# Output of a DFT surrogate for real and hypothetical materials (not simulated directly)

BeCdSe2 (P4_2/m, #84); ML-r2SCAN meta-GGA; maximum ωLO(Γ) 532 1/cm
CaSbF5 (C2/c, #15); ML-r2SCAN meta-GGA; maximum ωLO(Γ) 586 1/cm